Estimates, from a fitted model

Columns: ML-estimated Debye θ [K]; ML-estimated thermal conductivity κ [W/mK]; ML-estimated energy of formation [eV/at.]; ML-estimated Young's modulus [GPa]
Sn₂Se: 189 2.37 -0.29 45.5
Mg2Cd2Sn3Te7: 171 0.51 -0.51 40.1
Ti₂V₃Fe: 397 19.0 -0.12 133
Cs₄CrSbPt₆Se₁₁: 129 0.83 -0.69 26.6
RbFe2P2: 331 5.4 -0.55 87
SmBiTe: 195 12.5 -1.22 82
CuNbS₂: 309 4.47 -0.95 123
YCo₂Al₈ (Pbam): 518 25.2 -0.44 183
Ce₀.₉₉Eu₀.₀₁Si₃Pt: 333 11.0 -0.84 167
Mg₂Sb₀.₉₅Bi₀.₀₅: 253 2.73 -0.38 47.9
Ga₂SiO₅: 603 6.5 -2.61 202
ErTi₂Zr₁₀: 255 9.2 -0.07 94
Ti₅Al₂Si: 533 8.3 -0.54 193
Ba₂CoCu₄S₈: 270 0.82 -0.93 67
CeB2Pd2N: 356 14.5 -0.83 191
Sr₈Ga₁₂.₇₂Si₃₃.₂₈: 374 12.3 -0.24 101
LaNi2P0.2Ge1.8: 316 13.1 -0.73 123
K₃Zn₂S₆Sb: 224 0.87 -1.04 32.2
ErCrMoO6: 452 2.44 -2.68 173
CsNbBrO₃: 209 1.04 -2.39 38.9
Ti₄Co₄Ge₇: 450 3.77 -0.53 219
CdZn₃Nb: 324 36.1 -0.13 155
Cu2P: 328 36.6 -0.13 118
VFe₁.₀₅Sb₀.₉Si₀.₁: 354 9.1 -0.24 155
ZrBi₃: 154 9.6 -0.35 59
Ca₃Os₄Si₄: 306 7.4 -0.53 167
La₂Pt₇: 236 17.8 -0.80 173
TaIn₃Br₂: 153 3.50 -0.48 42.0
Mn₅Si₀.₇₉P₀.₂₁B₂: 591 9.6 -0.40 275
Fe₀.₃₈Ni₀.₆₂: 440 122 -0.08 204
HfRu₂ (P6₃/mmc): 310 11.0 -0.40 209
BaIrGa: 154 5.5 -0.53 52